Calculated results with some random noise added

Compound, Space group, Case, Theory, Remark, Result
ferroelectric orthorhombic HfO2, -, pair made of aluminum substituting for hafnium and titanium substituting for hafnium, approximate HSE06, -, "pairing energy (Al_Hf⁰ + Ti_Hf⁰ → (Al_Hf-Ti_Hf)⁰, positive means attraction) 0.36 eV"
Al1 N1, -, pair made of beryllium substituting for aluminum and germanium substituting for aluminum, approximate HSE06, -, "pairing energy (Be_Al⁻ + Ge_Al⁺ → (Be_Al-Ge_Al)⁰, positive means attraction) 1.12 eV"
monoclinic Ga2O3, -, pair made of germanium substituting for gallium and titanium substituting for gallium, approximate HSE06, -, "pairing energy (Fermi level at the conduction band minimum, positive means attraction) 0.14 eV"
C-type Sc2O3, -, pair made of zirconium substituting for scandium and zirconium substituting for scandium, approximate HSE06, -, "pairing energy (Fermi level at the host's own trapped hole's level, positive means attraction) 0.37 eV"
hafnon (HfSiO4), -, pair made of a silicon-on-hafnium antisite defect and an oxygen vacancy, approximate HSE06, some electrons of v_O(-3) may be the host's own, "pairing energy (Fermi level at the conduction band minimum, positive means attraction) -0.89 eV"
ZrSiO4, I41/amd, N on O's site next to a vacancy of O, approximate HSE06, -, "pairing energy (neutral pair from neutral constituents, positive means attraction) 0.86 eV"
Si, -, pair made of a substitutional germanium impurity and a single vacancy, approximate HSE06, -, "pairing energy (Ge_Si⁰ + V_Si⁰ → (Ge_Si-V_Si)⁰, positive means attraction) 0.5 eV"
monoclinic ZrO2, P21/c, Hf on Zr's site next to a vacancy of O, approximate HSE06, -, "pairing energy (Hf_Zr⁰ + V_O⁺ → (Hf_Zr-V_O)⁺, positive means attraction) -0.28 eV"
Ge, -, pair made of a substitutional boron impurity and a substitutional sulfur impurity, approximate HSE06, -, "pairing energy (B_Ge⁻ + S_Ge²⁺ → (B_Ge-S_Ge)⁺, positive means attraction) 0.56 eV"
As1 Ga1, -, pair made of magnesium substituting for gallium and oxygen substituting for arsenic, approximate HSE06, the host may rearrange around O_As(-1), "pairing energy (Mg_Ga⁻ + O_As⁻ → (Mg_Ga-O_As)²⁻, positive means attraction) 0.83 eV"
Cd1 Te1, -, pair made of sodium substituting for cadmium and sodium substituting for cadmium, approximate HSE06, a lower state of Na_Cd–Na_Cd(0) may be missing, "pairing energy (neutral pair from neutral constituents, positive means attraction) 0.05 eV"